Surrogate-model predictions

1. bixbyite In2O3, Ta on In's site next to a vacancy of O: estimated HSE06 binding energy (positive if they attract) (Fermi level at mid-gap) -1.39 eV
2. diamond cubic Si (Fd-3m), nearest-neighbor pair of interstitial Mn and a Cr_i interstitial: ML-estimated HSE06 binding energy (positive if they attract) (between neutral defects) 0.93 eV
3. α-Al2O3, S_O-Cu_i complex: surrogate HSE06 binding energy of the complex formed via S_O(+2) + Cu_i(+3) → S_O–Cu_i(+5) -1.4 eV
4. diamond, single Mg atom replacing C and Nb substituting for C on neighbouring sites: ML-HSE06 complex binding energy with E_F at the conduction band's bottom 1.85 eV
5. β-Ga2O3, interstitial Co as a nearest neighbour of Ni at an interstitial site: surrogate HSE06 fixed-charge binding energy (q = +2) -0.32 eV
6. 2H-WS2, B on the W sublattice in the first coordination shell of Na at a site normally held by W: ML-predicted HSE06 stabilization energy of the pair in B_W(-1) + Na_W(-1) → B_W–Na_W(-2) 0.98 eV
7. diamond-cubic Ge (Fd-3m), Be_Ge-Sn_Ge pair: ML-HSE06 binding energy (positive if they attract) (Be_Ge(-2) + Sn_Ge(0) → Be_Ge–Sn_Ge(-2)) 0.01 eV
8. 2H-AlN, first-neighbour pair formed by the V_Al defect and Cd on the Al sublattice: ML-HSE06 energy gain upon Cd_Al(-1) + v_Al(-2) → Cd_Al–v_Al(-3) -0.64 eV